Output of a DFT surrogate for materials that may not exist (not calculations)

At the ML-DFT-r2SCAN level, Dy and Nb on each other's sites in Dy₆Nb₂₃ (Fm3̄m, cubic) (charge: 0) shows a formation energy of a close antisite pair of 0.60 eV.
According to ML-DFT-r2SCAN, V and S on each other's sites in SnV₁₆S₂₄ (P1̄, triclinic) (charge: 0) has a formation energy of a close antisite pair of 5.26 eV.
At the ML-r²SCAN+rVV10 level, As and Se on each other's sites in As2Se3 (C2/m) (charge: 0) shows a formation energy of a close antisite pair of 1.28 eV.
At the ML-DFT-r2SCAN level, Ba and Zr on each other's sites in Zr₃Ba (Pm3̄n, cubic) (charge: 0) shows a formation energy of a close antisite pair of 1.41 eV.
At the ML-DFT-r2SCAN level, Ta and Zr on each other's sites in Y3Zr2TaAsN4 (R3m) (charge: 0) shows a formation energy of a close antisite pair of -0.07 eV.
At the ML-DFT-r2SCAN level, C and N on each other's sites in MgCN₂ (magnesium carbodiimide) (R3̄m, rhombohedral) (charge: 0) shows a formation energy of a close antisite pair of 3.24 eV.
At the ML-DFT-r2SCAN level, Bi and Rb on each other's sites in RbK₂InBi₂ (Ibam, orthorhombic) (charge: 0) shows a formation energy of a close antisite pair of 1.97 eV.
At the ML-DFT-r2SCAN level, P and Se on each other's sites in Ag₃PSe₄ (Pmn2₁, orthorhombic) (charge: 0) shows a formation energy of a close antisite pair of 2.81 eV.
At the ML-DFT-r2SCAN level, H and K on each other's sites in K2Mn2C12O12·2H2O (P21/c) (charge: 0) shows a formation energy of a close antisite pair of 2.03 eV.
According to ML-DFT-r2SCAN, Ag and In on each other's sites in AgInS₂ (silver indium disulfide) (I4̄2d, tetragonal) (charge: 0) has a formation energy of a close antisite pair of 1.21 eV.
At the ML-DFT-r2SCAN level, Lu and W on each other's sites in Lu2W2O9 (P-1) (charge: 0) shows a formation energy of a close antisite pair of 3.59 eV.
According to ML-DFT-r2SCAN, Hf and B on each other's sites in HfBAu₂ (P4mm, tetragonal) (charge: 0) has a formation energy of a close antisite pair of 4.67 eV.
At the ML-DFT-r2SCAN level, Tm and Os on each other's sites in TmTaOs₂ (P4/mmm, tetragonal) (charge: 0) shows a formation energy of a close antisite pair of 5.07 eV.
At the ML-DFT-r2SCAN level, Ge and W on each other's sites in WGe₂ (tungsten digermanide) (Cmc2₁, orthorhombic) (charge: 0) shows a formation energy of a close antisite pair of 3.33 eV.
According to ML-DFT-r2SCAN, Ir and Sm on each other's sites in SmIr₃ (Pm3̄m, cubic) (charge: 0) has a formation energy of a close antisite pair of 2.78 eV.
According to ML-DFT-r2SCAN, Al and Mo on each other's sites in Al₆MoO₁₂ (Pcca, orthorhombic) (charge: 0) has a formation energy of a close antisite pair of 1.66 eV.
According to ML-DFT-r2SCAN, Cu and Zn on each other's sites in Cu₂Ru₃Zn (P4/mmm, tetragonal) (charge: 0) has a formation energy of a close antisite pair of -0.26 eV.
At the ML-DFT-r2SCAN level, In and Zn on each other's sites in Ir₅ZnIn₂La₂ (P4/mbm, tetragonal) (charge: 0) shows a formation energy of a close antisite pair of 0.11 eV.
At the ML-DFT-r2SCAN level, In and Ti on each other's sites in InTi₂N₃ (P3̄m1, trigonal) (charge: 0) shows a formation energy of a close antisite pair of 1.37 eV.
At the ML-DFT-r2SCAN level, Cu and Ir on each other's sites in LaIrCu₃ (I4mm, tetragonal) (charge: 0) shows a formation energy of a close antisite pair of -0.01 eV.
According to ML-DFT-r2SCAN, K and Ge on each other's sites in K₃Ta₂GeH₃ (C2, monoclinic) (charge: 0) has a formation energy of a close antisite pair of 2.78 eV.
According to ML-r²SCAN+rVV10, S and Ge on each other's sites in SnGe3S8 (P21/c) (charge: 0) has a formation energy of a close antisite pair of 3.97 eV.
According to ML-DFT-r2SCAN, Cr and U on each other's sites in U₃CrSb₅ (P6₃/mcm, hexagonal) (charge: 0) has a formation energy of a close antisite pair of 1.86 eV.
At the ML-DFT-r2SCAN level, Ba and Sr on each other's sites in BaSr2GaO4Cl (I4/mcm) (charge: 0) shows a formation energy of a close antisite pair of 0.90 eV.